These calculated values have been blurred a little, so none is exact

approximate HSE06 predicts that the Sn(Ga)-Sn(Ga) associate in monoclinic gallium sesquioxide has a binding energy (positive if they attract) (between neutral defects) of -0.87 eV.
approximate HSE06 predicts that the La(Hf)-La(Hf) associate in hafnon (hafnium(IV) silicate) has a binding energy (positive if they attract) (La_Hf(0) + La_Hf(0) → La_Hf–La_Hf(0)) of 0.13 eV.
approximate HSE06 predicts that F on O's site next to a vacancy of O in wurtzite BeO in P63mc has a transition level above valence band (+3/+1) of 3.68 eV.
approximate HSE06 gives the In(Hf)-Ta(Hf) associate in baddeleyite-type hafnium(IV) oxide a transition level above valence band (-1/-2) of 5.76 eV.
approximate HSE06 predicts that the Mn(Ga)-Si(Ga) associate in hexagonal gallium mononitride has a binding energy (positive if they attract) (Mn_Ga(-1) + Si_Ga(+1) → Mn_Ga–Si_Ga(0)) of 0.58 eV.
approximate r2SCAN predicts that Zr migration by the interstitial mechanism in Al2O3 in C2/m (θ-phase, charge +2) has a migration barrier (along [0 0 1]) of 2.64 eV.
approximate HSE06 gives Ge on C's site next to interstitial C in C in Fd-3m a transition level above valence band (0/-1) of 3.49 eV.
approximate HSE06 gives the Mg(Si)-P(C) associate in 4H-carborundum a binding energy (positive if they attract) (Mg_Si(0) + P_C(+1) → Mg_Si–P_C(+1)) of 0.4 eV.
approximate HSE06 gives Hf on Si's site next to interstitial F in α-quartz SiO2 in P3221 (remark: Hf_Si–F_i can rearrange into a lower defect; F_i can rearrange into a lower defect) a binding energy (positive if they attract) (Fermi level at mid-gap) of 1.11 eV.
approximate HSE06 gives the Au(Si)-In(Si) associate in diamond cubic elemental silicon in Fd-3m a binding energy (positive if they attract) (Au_Si(+1) + In_Si(-1) → Au_Si–In_Si(0)) of 1.47 eV.
approximate HSE06 gives the P(S)-Ta(Mo) associate in molybdenite (moly disulfide) in P63/mmc a binding energy (positive if they attract) (P_S(-1) + Ta_Mo(-1) + 2 h⁺ → P_S–Ta_Mo(0)) of -0.01 eV.
approximate HSE06 gives the F(O)-F(i) associate in indium gallium zinc oxide in P2/m (an ordered alloy) (remark: F_i can rearrange into a lower defect) a binding energy (positive if they attract) (Fermi level at mid-gap) of 0.91 eV.